A fitted model's guesses for possibly hypothetical materials.

O4 Rb4 Si1 [I$\bar{4}$] was studied in ML-HSE06, where its predicted E$_{gap}$ equals 4.10 eV.

Ge1 Mg2 N4 Si1 [Pc] was studied in ML-G0W0 with spin-orbit coupling, where its predicted E$_{gap}$ equals 5.50 eV.

NiHfO3 [R3c] was studied in ML-GW (G0W0 from r2SCAN), where its predicted E$_{gap}$ equals 4.58 eV.

Within ML-HSE06, Bi1 Ca12 O18 Ru2 [R3] is found to have a predicted E$_{gap}$ of 1.54 eV.

Within ML-HSE06, Bi1 Li3 S3 [R$\bar{3}$] is found to have a predicted E$_{gap}$ of 3.07 eV.

Within ML-HSE06, Cs36RhCu17Bi18 [P-1] is found to have a predicted E$_{gap}$ of 1.15 eV.

Within ML-HSE06, Hf1 Pd3 Rb2 Se11 Ta2 [C222] is found to have a predicted E$_{gap}$ of 1.94 eV.

Cs12K4Se4S15O5 [P2/c] was studied in ML-GW (G0W0 from HSE06), where its predicted E$_{gap}$ equals 4.01 eV.

AgMg2GaS4 [I-4] was studied in ML-HSE06, where its predicted E$_{gap}$ equals 3.23 eV.

Within an ML model of an optimally tuned hybrid with spin-orbit coupling, Be12 C1 N6 O1 [R$\bar{3}$] is found to have a predicted E$_{gap}$ of 5.19 eV.

Cs1 Np1 Se3 Zn1 [Cmcm] was studied in ML-HSE06, where its predicted E$_{gap}$ equals 1.68 eV.

CaMgO [P4/nmm] was studied in ML-HSE06, where its predicted E$_{gap}$ equals 0.00 eV.

Al1 In1 O5 Si1 [P2$_{1}$] was studied in ML-HSE06, where its predicted E$_{gap}$ equals 4.80 eV.

Within ML-GW (G0W0 from r2SCAN), Ca2 Mg4 O15 Sr3 Zr6 [P2$_{1}$/c] is found to have a predicted E$_{gap}$ of 1.46 eV.

Li2 Mg1 O4 Si1 [P3] was studied in ML-HSE06, where its predicted E$_{gap}$ equals 6.62 eV.

Within ML-HSE06, O28 Re1 Sb5 Se4 [P$\bar{1}$] is found to have a predicted E$_{gap}$ of 3.08 eV.